Surrogate-model predictions for materials that may not exist.

Q: What does ML-r2SCAN+rVV10 with HSE06 band edges give for the CaTiO3 (010) [Pnma]/BaSe (100) [Fm-3m] heterojunction?
A: The VBO (CaTiO3 − BaSe) is -2.21 eV.